Within ML-r²SCAN, a neutral vacant Cu site in Cu2CrTe3 in C2/m (Cu-rich conditions) is found to have an E_form of 0.3 eV.